Si0.72B0.07C0.13N0.08 glass (density 2.233 g/cm³) | ML-DFT (r2SCAN) (remark: a learned potential made the glass) | static dielectric constant: 17.0
Zr0.49Ti0.4Hf0.11O2 glass | ML-DFT (r2SCAN) (remark: a learned potential made the glass) | static dielectric constant: 25.2
amorphous H40B17N24Ta19 at 2.001 g/cm³ | ML-DFT (r2SCAN) (remark: a learned potential made the glass) | static dielectric constant: 11.1
Si0.52Ti0.48O2 glass | ML-DFT (r2SCAN) (remark: a learned potential made the glass) | static dielectric constant: 9.0
amorphous Ge39Ti38Zr16Au7 oxide | ML-DFT (r2SCAN) (remark: a learned potential made the glass) | static dielectric constant: 14.9
amorphous Si75Y25 oxynitride with 51% N | ML-DFT (r2SCAN) (remark: a learned potential made the glass) | static dielectric constant: 10.3
BaO-HfO2 glass (30 mol% HfO2, balance BaO) | ML-DFT (r2SCAN) (remark: a learned potential made the glass) | static dielectric constant: 16.1
Ge13Se69Si18 glass | ML-DFT (r2SCAN) (remark: a learned potential made the glass) | static dielectric constant: 6.52
Al2O3/La2O3-doped HfO2 glass (12 mol% Al2O3 and 7.8 mol% La2O3) | ML-DFT (r2SCAN) (remark: a learned potential made the glass) | static dielectric constant: 18.1
Sc2O3-ZrO2-TiO2 glass (30.8 mol% ZrO2 and 29.4 mol% TiO2, balance Sc2O3) | ML-DFT (r2SCAN) (remark: a learned potential made the glass) | static dielectric constant: 23.3
Al0.65La0.21Hf0.14OxNy glass (N/(N+O) = 0.13) | ML-DFT (r2SCAN) (remark: a learned potential made the glass) | static dielectric constant: 14.1
amorphous Ti78Ca22 oxide | ML-DFT (r2SCAN) (remark: a learned potential made the glass) | static dielectric constant: 26.2
Ge17Sb11Se66Te6 glass | ML-DFT (r2SCAN) (remark: a learned potential made the glass) | static dielectric constant: 12.3
ZnO-In2O3-SiO2 glass (19.8 mol% In2O3 and 9.6 mol% SiO2, balance ZnO) | ML-DFT (r2SCAN) (remark: a learned potential made the glass) | static dielectric constant: 13.3
Hf0.64Y0.18Zr0.09Al0.09OxNy glass (N/(N+O) = 0.26) | ML-DFT (r2SCAN) (remark: a learned potential made the glass) | static dielectric constant: 21.3
Ta0.92Ba0.08OxNy glass (N/(N+O) = 0.77) | ML-DFT (r2SCAN) (remark: a learned potential made the glass) | static dielectric constant: 25.2
Ga17Ge46Se37 glass | ML-DFT (r2SCAN) (remark: a learned potential made the glass) | static dielectric constant: 18.8
HfO2-ZnO-SnO2-Ga2O3 glass (22.3 mol% ZnO, 17 mol% SnO2 and 6.4 mol% Ga2O3, balance HfO2) | ML-DFT (r2SCAN) (remark: a learned potential made the glass) | static dielectric constant: 16.7
Al2O3-ZrO2-SiO2 glass (47.1 mol% ZrO2 and 5.9 mol% SiO2, balance Al2O3) | ML-DFT (r2SCAN) (remark: a learned potential made the glass) | static dielectric constant: 12.9
Si0.94Ca0.06OxNy glass (N/(N+O) = 0.64) | ML-DFT (r2SCAN) (remark: a learned potential made the glass) | static dielectric constant: 7.6
C0.4H0.25N0.22Si0.13 glass (density 2.982 g/cm³) | ML-DFT (r2SCAN) (remark: a learned potential made the glass) | static dielectric constant: 8.6
Si0.84La0.16OxNy glass (N/(N+O) = 0.67) | ML-DFT (r2SCAN) (remark: a learned potential made the glass) | static dielectric constant: 10.8
Ti0.55Si0.24Zr0.21O2 glass | ML-DFT (r2SCAN) (remark: a learned potential made the glass) | static dielectric constant: 17.9
Al0.83Hf0.13Si0.04OxNy glass (N/(N+O) = 0.5) | ML-DFT (r2SCAN) (remark: a learned potential made the glass) | static dielectric constant: 11.3